* W₃TiAs₄ (space group P6̄m2): ML-DFT (r2SCAN) G 110 GPa
* Zn₂Y₂Se (space group R3̄m): ML-DFT (r2SCAN) G 39.3 GPa
* Cs3Sc2Co3Mo3O18 (space group P-1): ML-r2SCAN+U G 19.2 GPa
* Cd₃La₂Ca₆Ba₃O₁₅ (space group P1): ML-DFT (r2SCAN) G 48.3 GPa
* NaAg2In5 (space group Immm): ML-DFT (r2SCAN) G 12.8 GPa
* GaCu₃K₂Se₄ (space group C222): ML-r2SCAN+rVV10 G 18.1 GPa
* Y3GaGe3Pd (space group P-6m2): ML-DFT (r2SCAN) G 47.3 GPa
* Sc₂SbSe (space group P4/mmm): ML-DFT (r2SCAN) G 48.8 GPa
* Sn₄Ga₂Ca₃O₁₄ (space group C2): ML-DFT (r2SCAN) G 47.5 GPa
* MgIn4NiMoO11 (space group P1): ML-r2SCAN+U G 66 GPa
* Re₂V₆Si₃N₃ (space group P6₃/mcm): ML-DFT (PBEsol) G 138 GPa
* TiTaTeCl₆ (space group P1̄): ML-r2SCAN+rVV10 G 8.8 GPa